Estimated by a model fitted to DFT

1. B3 AlAs, Mg_Al-Ag_Al complex: surrogate hybrid DFT (HSE06) complex binding energy for (Ag_Al–Mg_Al)^{-1} from Ag_Al^{0} + Mg_Al^{-1} (positive = bound) 0.12 eV
2. CaF2 (Fm-3m), F on Ca's site next to interstitial Cu: ML-estimated hybrid DFT (HSE06) complex binding energy for (F_Ca–Cu_i)^{+3} from F_Ca^{+1} + Cu_i^{+2} (positive = bound) 0.25 eV
3. 3C-SiC, Fe_i-F_i complex: ML-estimated hybrid DFT (HSE06) complex binding energy for Fermi level in the middle of the gap (positive = bound) 1.03 eV
4. 2H-MoS2 (P63/mmc), Nb on Mo's site next to W on Mo's site: estimated hybrid DFT (HSE06) complex binding energy for Fermi level in the middle of the gap (positive = bound) -0.13 eV